Surrogate-model predictions for real and hypothetical materials (not simulated directly)

When Sr$_{5}$Y$_{6}$SiSe$_{2}$S$_{14}$ (space group Cmc2$_{1}$, #36) is calculated with ML-r2SCAN+rVV10, the CBM effective mass is 0.6 m_e.
We ran ML-r²SCAN on GdTl$_{3}$Ag$_{12}$F$_{24}$ (space group P2/m, #10) and found that its CBM effective mass is 0.5 m_e.
When HgY$_{2}$F$_{8}$ (space group Cmc2$_{1}$, #36) is calculated with ML-r²SCAN, the CBM effective mass is 0.8 m_e.
When Hg$_{2}$AsCl$_{2}$ (space group C2/m, #12) is calculated with ML-r2SCAN+rVV10, the CBM effective mass is 0.3 m_e.
We ran ML-r²SCAN on K$_{7}$O$_{2}$Cl$_{3}$ (space group I4/mmm, #139) and found that its CBM effective mass is 0.5 m_e.
When In2SiBTeWO12 (space group P3) is calculated with ML-r²SCAN, the CBM effective mass is 1.7 m_e.
We ran ML-r2SCAN+rVV10 on Tl2ZnBr3Cl (space group P21/m) and found that its CBM effective mass is 0.6 m_e.
We ran ML-r²SCAN on BaNiH$_{6}$ (space group P$\bar{4}$m2, #115) and found that its CBM effective mass is 0.7 m_e.
We ran ML-r2SCAN+rVV10 on BiAuBr$_{6}$ (space group P$\bar{1}$, #2) and found that its CBM effective mass is 1.8 m_e.
When Y$_{17}$CrTe$_{21}$S$_{6}$ (space group P$\bar{3}$m1, #164) is calculated with ML-r2SCAN+rVV10, the CBM effective mass is 1.4 m_e.
When C$_{14}$H$_{13}$CuN$_{3}$OS (space group P$\bar{1}$, #2) is calculated with ML-r2SCAN+rVV10, the CBM effective mass is 14 m_e.
We ran ML-r2SCAN+U on MnScWO$_{6}$ (space group P4$_{2}$nm, #102) and found that its CBM effective mass is 6 m_e.
We ran ML-r²SCAN on Ag$_{5}$(PO$_{4}$)Se (space group P4/nmm, #129) and found that its CBM effective mass is 0.3 m_e.
When Ra$_{2}$Cu$_{2}$NpSe$_{5}$ (space group C2/m, #12) is calculated with ML-r2SCAN+rVV10, the CBM effective mass is 6 m_e.
We ran ML-r²SCAN on CrFeAgSO$_{8}$ (space group P$\bar{1}$, #2) and found that its CBM effective mass is 10 m_e.
We ran ML-r2SCAN+U on CrAs$_{3}$O$_{9}$ (space group P$\bar{6}$c2, #188) and found that its CBM effective mass is 1.0 m_e.